Output of a DFT surrogate (not first-principles results)

1. Zn3BeSe4 (space group P-43m), N on Se's site, in the growth that favours it most: ML-r²SCAN with HSE06 band edges (remark: further charges may be stable) midgap formation energy 2.1 eV
2. PrLuO₂I₂ (space group P4mm), iodine antisite on the praseodymium site, in the growth that favours it most: ML-r²SCAN with HSE06 band edges (remark: further charges may be stable) midgap formation energy 3.4 eV
3. KY₂PS₂ (space group P-3m1), phosphorus vacancy, in the growth that favours it most: ML-r²SCAN+rVV10 with HSE06 band edges (remark: further charges may be stable) midgap formation energy -0.2 eV
4. CdBe₄Te₅ (space group I-4m2), substitutional barium on the cadmium site: an ML model of the study of a defect (r²SCAN+rVV10, against HSE06's band edges) (remark: further charges may be stable) mid-gap defect formation energy in the most favourable chemical-potential limit 2.5 eV
5. SiC (space group R3m), P on Si's site, in the growth that favours it most: ML-r²SCAN with HSE06 band edges (remark: further charges may be stable) midgap formation energy -0.1 eV
6. Ca₃TeO₆ (calcium orthotellurate) (space group P2₁/c), substitutional chlorine on the oxygen site, in the growth that favours it most: ML-r²SCAN with HSE06 band edges (remark: further charges may be stable) midgap formation energy 2.2 eV
7. Lu₂O₃ (lutetia) (space group Fd-3m), substitutional nitrogen on the oxygen site: an ML model of the study of a defect (r²SCAN+rVV10, against HSE06's band edges) (remark: further charges may be stable) mid-gap defect formation energy in the most favourable chemical-potential limit 1.7 eV
8. CaSnO₃ (calcium tin oxide) (space group Pnma), substitutional lithium on the calcium site, in the growth that favours it most: ML-r²SCAN with HSE06 band edges (remark: further charges may be stable) midgap formation energy 1.1 eV
9. LiAgO (space group I4/mmm), oxygen self-interstitial, in the growth that favours it most: ML-r²SCAN with HSE06 band edges (remark: further charges may be stable) midgap formation energy 1.5 eV
10. ZnTiO₃ (zinc metatitanate) (space group R3c), substitutional gadolinium on the zinc site, in the growth that favours it most: ML-r²SCAN with HSE06 band edges (remark: further charges may be stable) midgap formation energy -0.5 eV
11. WS₂ (tungsten disulphide) (space group R3m), substitutional niobium on the tungsten site, in the growth that favours it most: ML-r²SCAN+rVV10 with HSE06 band edges (remark: further charges may be stable) midgap formation energy -0.6 eV
12. CsOH (cesium hydroxide) (space group Pnma), substitutional strontium on the cesium site, in the growth that favours it most: ML-r²SCAN with HSE06 band edges (remark: further charges may be stable) midgap formation energy 0.2 eV
13. AgSbBr₂S₄ (space group I-42m), substitutional tungsten on the antimony site, in the growth that favours it most: ML-r²SCAN with HSE06 band edges (remark: further charges may be stable) midgap formation energy 1.9 eV
14. As₂MgSe₄ (space group R-3m), substitutional sodium on the magnesium site, in the growth that favours it most: ML-r²SCAN+rVV10 with HSE06 band edges (remark: further charges may be stable) midgap formation energy -0.3 eV
15. AgHg₂GaS₄ (space group I-42m), substitutional lithium on the mercury site, in the growth that favours it most: ML-r²SCAN with HSE06 band edges (remark: further charges may be stable) midgap formation energy 0.3 eV
16. zinc silicate-IV, gold in an interstitial position: an ML model of the study of a defect (r²SCAN, against HSE06's band edges) (remark: further charges may be stable) mid-gap defect formation energy in the most favourable chemical-potential limit 2.9 eV
17. LiAsF₆ (lithium hexafluoroarsenate) (space group P4₃2₁2), substitutional sulfur on the fluorine site, in the growth that favours it most: ML-r²SCAN with HSE06 band edges (remark: further charges may be stable) midgap formation energy 2.4 eV
18. ordered In₀.₂₅Ga₀.₇₅AgTe₂ (space group I-42d), substitutional nitrogen on the tellurium site, in the growth that favours it most: ML-r²SCAN with HSE06 band edges (remark: further charges may be stable) midgap formation energy 2.6 eV
19. MgCO₃ (magnesium carbonate) (space group R-3c), hydrogen in an interstitial position, in the growth that favours it most: ML-r²SCAN with HSE06 band edges (remark: further charges may be stable) midgap formation energy 2.2 eV
20. ordered Mg₀.₅Zn₀.₅Se (space group R-3), substitutional aluminum on the magnesium site: an ML model of the study of a defect (r²SCAN, against HSE06's band edges, with one trapped carrier's self-interaction removed) (remark: further charges may be stable) mid-gap defect formation energy in the most favourable chemical-potential limit -0.3 eV
21. Mg₄V₂O₉ (space group P2₁), substitutional nickel on the magnesium site, in the growth that favours it most: ML-r²SCAN with HSE06 band edges (remark: further charges may be stable) midgap formation energy 0.1 eV
22. K₃AlAs₂ (space group P-1), substitutional selenium on the arsenic site, in the growth that favours it most: ML-r²SCAN+rVV10 with HSE06 band edges (remark: further charges may be stable) midgap formation energy 0.2 eV
23. Hf3GeO8 (space group P-43m), F on O's site, in the growth that favours it most: ML-r²SCAN with HSE06 band edges (remark: further charges may be stable) midgap formation energy 0.3 eV
24. MgCdZnO₃ (space group Cm), substitutional lanthanum on the cadmium site, in the growth that favours it most: ML-r²SCAN with HSE06 band edges (remark: further charges may be stable) midgap formation energy -0.2 eV
25. ordered Sc₀.₂In₀.₈N (space group I4/m), substitutional hafnium on the scandium site: an ML model of the study of a defect (r²SCAN, against HSE06's band edges, with one trapped carrier's self-interaction removed) (remark: further charges may be stable) mid-gap defect formation energy in the most favourable chemical-potential limit -0.9 eV
26. K₂Cu₃AlTe₄ (space group C222), hydrogen in an interstitial position: an ML model of the study of a defect (r²SCAN, against HSE06's band edges) (remark: further charges may be stable) mid-gap defect formation energy in the most favourable chemical-potential limit 1.4 eV
27. SrSnWO₆ (space group P312), tin antisite on the strontium site, in the growth that favours it most: ML-r²SCAN with HSE06 band edges (remark: further charges may be stable) midgap formation energy 0.7 eV
28. Sc₂Se₃ (scandium(III) selenide) (space group C2/m), substitutional chlorine on the selenium site, in the growth that favours it most: ML-r²SCAN with HSE06 band edges (remark: further charges may be stable) midgap formation energy -0.4 eV
29. Sr₂BiTaO₆ (space group I4/m), substitutional cobalt on the tantalum site, in the growth that favours it most: ML-r²SCAN with HSE06 band edges (remark: further charges may be stable) midgap formation energy -0.6 eV
30. CsGaTeS (space group C2/c), substitutional barium on the cesium site, in the growth that favours it most: ML-r²SCAN+rVV10 with HSE06 band edges (remark: further charges may be stable) midgap formation energy 0.7 eV
31. Mg2BeO3 (space group Cmc21), O on Be's site, in the growth that favours it most: ML-r²SCAN with HSE06 band edges (remark: further charges may be stable) midgap formation energy 3.9 eV
32. Li₆Ag₉As₅O₂₀ (space group Ima2), hydrogen in an interstitial position, in the growth that favours it most: ML-r²SCAN with HSE06 band edges (remark: further charges may be stable) midgap formation energy 0.7 eV